Values estimated by a neural network for possibly hypothetical materials

At the ML-r2SCAN meta-GGA level, Pd6In4Zn5Ca5 (space group P4/m) shows a bulk modulus of 70 GPa.